Estimated by a model fitted to DFT

polar orthorhombic HfO2, Br on the O site paired with W in place of one Hf atom by ML-estimated HSE06 => pair binding energy for a Fermi level at mid-gap 0.24 eV